Calculated results with some random noise added

According to approximate HSE06, interstitial La diffusion in C (Fd-3m) (diamond-cubic, charge +3) (remark: In r2SCAN, with 2 unpaired electrons, a form that isn't compact lies up to 1.6 eV below the one that the barrier counts from) has a migration barrier (in all three dimensions) of 2.73 eV.